amorphous TiBaSe (atomic ratio Ti:Ba:Se = 21:17:62) was studied in ML-r2SCAN meta-GGA (remark: a learned potential made the glass), where its static dielectric constant equals 17.9.
Within ML-r2SCAN meta-GGA, amorphous Hf24.1Zr7.3Nb1.7O66.9 (remark: a learned potential made the glass) is found to have a static dielectric constant of 20.7.
amorphous Si–Mg–O–N (29.4 at.% Si, 15.8 at.% Mg, 15.3 at.% O and 39.5 at.% N) was studied in ML-r2SCAN meta-GGA (remark: a learned potential made the glass), where its static dielectric constant equals 9.4.
Within ML-r2SCAN meta-GGA, amorphous InSiAsSe (atomic ratio In:Si:As:Se = 39:4:15:42) (remark: a learned potential made the glass) is found to have a static dielectric constant of 19.2.